Crystal; Symmetry; Method; Static permittivity
Na₅Sc₃Ti₄O₁₂; C2/m; ML-r2SCAN+U; 17.6
WO(VO₄); Cc; ML-r2SCAN+U, with HSE06's ε∞; 21.6
Ba₉Hg₂Te₉; I4/mmm; ML-r²SCAN; 14.6
YPO4; I41/a; ML-r²SCAN; 10.9
KBaAuTe; P4/nmm; ML-r²SCAN; 12.9
SrMgP₃O₂N₅; P2₁/c; ML-r²SCAN; 9.5
Fe₂TiO₅; Cmcm; ML-HSE06; 21.9
Al₂GeMoO₈; Pna2₁; ML-r²SCAN; 20.8
Ba₂SrAl₆Ge₆; P6₃/mmc; ML-r2SCAN and r2SCAN+rVV10; 24.2
K₃BP₂; C2/c; ML-r2SCAN and r2SCAN+rVV10; 7.7
Na₈Ge₄Sb₂Te₉Se; Cm; ML-HSE06; 28.9
Sr₂TlIn₂HI₂O₁₄; P3̄1c; ML-r²SCAN; 10.5
Nd₂S₃; Cc; ML-r2SCAN and r2SCAN+rVV10; 20.5
SrPbCdO₂Cl₂; Cm; ML-r2SCAN+U and HSE06; 14.5
K₃(TeO₄)F; I4/mcm; ML-r²SCAN; 7.2
Li₂HgSnSe₄; Pmn2₁; ML-r2SCAN and r2SCAN+rVV10; 10.4
Li₂BaS₂; P3̄m1; ML-r2SCANh; 9.9
Zn₂CdGeSe₃S; Cm; ML-r²SCAN; 11.9
AsTe₃; P321; ML-r²SCAN; 31.2
TlCu₂O₂; Pbcm; ML-r²SCAN; 17.1
CsSrIrMoO6; F-43m; ML-r2SCAN+U; 28.8
PbGeClF₃; P2₁3; ML-r2SCAN and HSE06; 24.7
TiRu7O16; Immm; ML-r²SCAN; 34.9
Cu₂InAsTe₄; I4̄; ML-r2SCAN and r2SCAN+rVV10; 21.5
Ag₂Se; C2/m; ML-r2SCAN and r2SCAN+rVV10; 13.5
Ag3InHfO5; Cmc21; ML-r²SCAN; 13.0
Cu2FeBO4; P-3m1; ML-r²SCAN; 13.6
AgTi₂(PO₄)₃; R3̄c; ML-r²SCAN; 16.8
MnS₂; P6₃/mmc; ML-r2SCAN and r2SCAN+rVV10; 17.6
MgIn₂Se₄; P3̄m1; ML-r2SCAN and r2SCAN+rVV10; 10.7
PtO₂; R3̄m; ML-r2SCAN and r2SCAN+rVV10; 9.3
KIO₃; P1̄; ML-r²SCAN; 7.6